Surrogate-model predictions

[ML-r2SCAN+rVV10] Mg₂Si(110)/BiTaO₄(010) interface: work of separation W_sep = 0.86 J/m^2
[ML-r2SCAN+rVV10] Pnma Co2Si(001) on I4/mcm W5Si3(110): work of separation W_sep = 4.38 J/m^2
[ML-r2SCAN+rVV10] monoclinic BiVO₄(010)/NaHF₂(01-12) interface: work of separation W_sep = 0.54 J/m^2
[ML-r2SCAN+rVV10] Pb₃O₄(100)/Gd₂Ti₂O₇(110) interface: work of separation W_sep = 0.96 J/m^2
[ML-r2SCAN+rVV10] Pm-3m TiRe(100) on P6/mmm YB2(11-20): work of separation W_sep = 4.55 J/m^2
[ML-r2SCAN+rVV10] NdMg₂(111)/CaCd₂Sb₂(0001) interface (remark: this method failed a lab check: work of separation): work of separation W_sep = 1.69 J/m^2
[ML-r2SCAN+rVV10] YH₂(111)/MoP₂(010) interface: work of separation W_sep = 1.99 J/m^2
[ML-r2SCAN+rVV10] I-42m V3S(101) on P63/mmc TaS2(0001): work of separation W_sep = 2.16 J/m^2